{"formula": "B4CO4", "sg": "Cmc2_1", "case": "Mg_B center", "xc": "ML-DD-RSH-CAM", "remark": "further charges may be stable", "(0/+) donor level above the valence band [eV]": 1.45}
{"formula": "aluminum thiophosphate", "sg": "P-1", "case": "V_Al center", "xc": "ML-r²SCAN+rVV10 with HSE06 band edges", "remark": "further charges may be stable", "(0/+) donor level above the valence band [eV]": 0.77}
{"formula": "ordered AgInTe1.5S0.5", "sg": "C2", "case": "H_i center", "xc": "ML-HSE", "remark": "further charges may be stable", "(0/+) donor level above the valence band [eV]": 1.05}
{"formula": "lead(II) oxide", "sg": "P4/nmm", "case": "C_O center", "xc": "ML-r²SCAN+rVV10 with HSE06 band edges", "remark": "further charges may be stable", "(0/+) donor level above the valence band [eV]": 0.98}
{"formula": "Bi2Ti3O9", "sg": "P21/m", "case": "C on O's site", "xc": "ML-DD-RSH-CAM", "remark": "further charges may be stable", "(0/+) donor level above the valence band [eV]": 2.91}
{"formula": "AgScTeSe", "sg": "Cc", "case": "S_Se center", "xc": "ML-HSE", "remark": "further charges may be stable", "(0/+) donor level above the valence band [eV]": 0.01}
{"formula": "Ca3Fe2O6", "sg": "I4/mmm", "case": "Ge_Fe center", "xc": "ML-HSE", "remark": "further charges may be stable", "(0/+) donor level above the valence band [eV]": 2.78}
{"formula": "ordered LiTa0.75Nb0.25O3", "sg": "R3", "case": "W_Ta center", "xc": "ML-r²SCAN with HSE06 band edges", "remark": "further charges may be stable", "(0/+) donor level above the valence band [eV]": 4.20}